Please note that all values here are machine-learned estimates of the indicated method's results, not actual calculations or measurements. Some random noise has been added.

In the surrogate HSE06 description of a defect pair of a substitutional tantalum impurity at the silicon site and a substitutional ruthenium impurity at the silicon site (Ta_Si–Ru_Si) in zinc blende Si0.5Ge0.5 (chemically ordered alloy), the binding energy of the complex (positive means attraction) for neutral defects is about 1.5 eV.
The surrogate HSE06 functional places the interstitial trapping energy for an interstitial Hf atom attached to a vacancy with two Te on neighbouring lattice sites in silicon (remark: all defects neutral) at 2.2 eV.
The surrogate HSE06 prediction for the binding energy of the complex for neutral pair from neutral constituents (energy released on pairing) of Ga on Ge's site next to interstitial Fe in zinc-blende SiGe (F-43m, an ordered alloy) is 0.9 eV.
Q: What is the surrogate HSE06 binding energy E_b (neutral defects, positive means attraction) for a S–Cu defect pair (S(Ge)–Cu(Ge)) in diamond-cubic Ge (Fd3̄m)? A: 1.9 eV.
As for an iron–indium defect pair (Fe_i–In_Si) in zincblende SiGe (F-43m, an ordered alloy), the binding energy of the complex (neutral pair from neutral constituents, isolated defects minus complex) with surrogate HSE06 comes out at about 1.2 eV.
The surrogate HSE06 functional places the overall binding energy for a complex of one vacancy and one S and two P on adjoining lattice sites in diamond cubic Si (remark: all defects neutral) at about 6.33 eV.
Surrogate HSE06 predicts the E_b (energy cost of separating the pair) for neutral defects for a Cl–Re defect pair (Cl_Si–Re_Si) in diamond cubic Si (Fd-3m) to be 2.15 eV.
[surrogate HSE06] The binding energy Eb (neutral pair from neutral constituents, energy released on pairing) for N on Si's site next to Sn on Ge's site in zinc-blende SiGe (F-43m, an ordered alloy) is 0.8 eV.
If surrogate HSE06 is used for a substitutional Re impurity at the Si site adjacent to a substitutional Sc impurity at the Ge site (Re_Si–Sc_Ge) in zinc-blende Si0.5Ge0.5 (#216, ordered alloy), the resulting binding energy E_b for neutral defects (positive means attraction) is 2.3 eV.
The table lists the surrogate HSE06 interstitial trapping energy (energy before capture minus energy after, neutral charge states throughout) for a vacancy whose nearest neighbours include three Se in Ge (germanium) after capturing Cl at an interstitial site as 2.5 eV.
The entry for S at an interstitial site added to a cluster of three As substituted next to a vacancy in Si (remark: all defects neutral) records the surrogate HSE06 interstitial-to-cluster binding energy as about 2.1 eV.
According to surrogate HSE06, the binding energy (positive if they attract) (between neutral defects) for Sr at a substitutional site neighboring the vanadium interstitial in diamond cubic silicon equals 2.6 eV.
Property: attachment energy (one extra neutral interstitial joining a neutral cluster, positive if bound); system: a single Zr interstitial held at the PV complex in diamond-cubic Ge (Fd-3m); surrogate HSE06 value: 3.4 eV.
We report the surrogate HSE06 E_bind (neutral defects, positive means attraction) for interstitial Cr next to interstitial Ru in diamond cubic Si (Fd-3m) as about 0.9 eV.
Modelling a F–Re defect pair (Fᵢ–Re(Ge)) in zinc-blende SiGe (ordered alloy) with surrogate HSE06, one finds that the binding energy E_b (energy released on pairing) for neutral defects is about 0.96 eV.
Density functional theory with surrogate HSE06 puts the attachment energy (one extra neutral interstitial joining a neutral cluster, positive if bound) for interstitial Au added to a vacancy with two Se on neighbouring lattice sites in germanium at about 3.42 eV.
We report the surrogate HSE06 binding energy of the added interstitial for an extra Cl atom between lattice sites attached to a single B2V defect in diamond-cubic Ge (Fd-3m) (remark: all defects neutral) as 4.2 eV.
